Estimated by a model fitted to DFT

monoclinic HfO2, migration of the vanadium interstitial, q = +3; ML-predicted r²SCAN; migration barrier 2.62 eV
4H-SiC [P63mc], F on Si's site next to Si on C's site; surrogate HSE (remark: shallow levels aren't counted); charge-state transition level (−/2−) under the CBM 0.11 eV
θ-Al2O3, migration of the cobalt interstitial, q = +1; ML-HSE; migration barrier 0.28 eV